Estimated by a model fitted to DFT

cubic CuI (110)/tetragonal CdSnAs₂ (110) was studied in surrogate r2SCAN+rVV10, where its work of separation equals 0.81 J/m².
Within surrogate r2SCAN+rVV10, CuAu(101) on Mg-ended KMgF3(001) (cubic perovskite structure) (remark: this method failed a lab check: a work of adhesion's change between two substrates) is found to have a work of separation of 0.53 J/m².
fcc Pd (111)/orthorhombic TiGe₂ (111) was studied in surrogate r2SCAN+rVV10, where its work of separation equals 3.5 J/m².
Pnnm CrB4(100) on Pm-3m CsAu(110) was studied in surrogate r2SCAN+rVV10 (remark: this method failed a lab check: work of separation), where its work of separation equals 1.25 J/m².
Within surrogate r2SCAN+rVV10, P63/mmc MnBi(10-10) on Fm-3m LaSe(100) is found to have a work of separation of 0.99 J/m².
fluorite-type PrH₂ (110)/orthorhombic ZrPtGe (100) was studied in surrogate r2SCAN+rVV10, where its work of separation equals 2.22 J/m².
Within surrogate r2SCAN+rVV10, fcc Cu (111)/cubic BP (110) (remark: this method failed a lab check: work of separation) is found to have a work of separation of 2.43 J/m².
Within surrogate r2SCAN+rVV10, Fm-3m LaTe(100) on Pmmn Ag3Sn(001) is found to have a work of separation of 1.23 J/m².
the CuAu (101)/ZnO (10−10) interface was studied in surrogate r2SCAN+rVV10 (remark: this method failed a lab check: a work of adhesion's change between two substrates), where its work of separation equals 1.38 J/m².
Within surrogate r2SCAN+rVV10, the Mg (0001)/baddeleyite-structured ZrO₂ (111) interface (remark: this method failed a lab check: a work of adhesion's change between two substrates) is found to have a work of separation of 0.8 J/m².
Within surrogate r2SCAN+rVV10, cubic ScAl₃ (111)/hexagonal BaAgSb (0001) (remark: this method failed a lab check: work of separation) is found to have a work of separation of 0.63 J/m².
cubic BaMoO₃ (111)/tetragonal SnO₂ (101) was studied in surrogate r2SCAN+rVV10 (remark: this method failed a lab check: work of separation), where its work of separation equals 3.91 J/m².
Within surrogate r2SCAN+rVV10, Fm-3m HfO2(110) on P63/mmc MoTe2(0001) is found to have a work of separation of 0.46 J/m².
cubic Fe (100)/cubic BaSe (100) was studied in surrogate r2SCAN+rVV10 (remark: this method failed a lab check: work of separation), where its work of separation equals 0.8 J/m².
P42/nmc ZrO2(100) on Fm-3m Ar(100) was studied in surrogate r2SCAN+rVV10, where its work of separation equals 0.17 J/m².
Within surrogate r2SCAN+rVV10, tetragonal Ta₄N₅ (100)/SnSe (010) [Cmcm] (remark: this method failed a lab check: work of separation) is found to have a work of separation of 1.17 J/m².
the Cu₃Au (111)/Ti-terminated Ti₃AlC₂ (0001) interface was studied in surrogate r2SCAN+rVV10 (remark: this method has passed no lab check, and failed one on pairs that react), where its work of separation equals 4.02 J/m².
Within surrogate r2SCAN+rVV10, orthorhombic VB (111)/hexagonal V₂AlC (0001) is found to have a work of separation of 5.81 J/m².
Pb(111) on YTaO4(010) (M′-fergusonite structure) was studied in surrogate r2SCAN+rVV10 (remark: this method failed a lab check: a work of adhesion's change between two substrates), where its work of separation equals 0.44 J/m².
antifluorite Ir₂P (100)/orthorhombic YGe₃ (010) was studied in surrogate r2SCAN+rVV10, where its work of separation equals 5.14 J/m².
I41/amd WB(001) on Fm-3m ScSb(100) was studied in surrogate r2SCAN+rVV10, where its work of separation equals 1.84 J/m².
rhombohedral CaCO₃ (10-14)/cubic Mg₂Sn (111) was studied in surrogate r2SCAN+rVV10, where its work of separation equals 0.93 J/m².
Within surrogate r2SCAN+rVV10, bcc Mo (100)/cubic YZn (111) is found to have a work of separation of 3.49 J/m².
Within surrogate r2SCAN+rVV10, tetragonal WSi₂ (101)/cubic Cs₂GeF₆ (110) (remark: this method failed a lab check: work of separation) is found to have a work of separation of 0.49 J/m².
Within surrogate r2SCAN+rVV10, tetragonal BaMoO₄ (112)/perovskite GdGaO₃ (100) is found to have a work of separation of 1.36 J/m².
hexagonal Pd₂Si (0001)/hexagonal C (0001) was studied in surrogate r2SCAN+rVV10, where its work of separation equals 0.54 J/m².
I41/amd Sn(101) on P21/m TaS3(10-1) was studied in surrogate r2SCAN+rVV10, where its work of separation equals 0.4 J/m².
hexagonal AlB₂ (10-12)/tetragonal AuI (001) was studied in surrogate r2SCAN+rVV10 (remark: this method failed a lab check: work of separation), where its work of separation equals 0.41 J/m².
Within surrogate r2SCAN+rVV10, tetragonal RbN₃ (001)/half-Heusler YPtSb (100) is found to have a work of separation of 0.83 J/m².
Within surrogate r2SCAN+rVV10, R-3m Sb2Te3(0001) on P63/mmc BaAgP(0001) is found to have a work of separation of 0.75 J/m².
Within surrogate r2SCAN+rVV10, orthorhombic ThS₂ (011)/cubic BaSe (100) is found to have a work of separation of 0.54 J/m².
tetragonal YSi₂ (101)/tetragonal Ta₂B (101) was studied in surrogate r2SCAN+rVV10, where its work of separation equals 4.16 J/m².